{"compound": "interface between TaMoN and GaN(0001)", "method": "ML-r2SCAN", "interfacial energy [J/m2]": -0.23}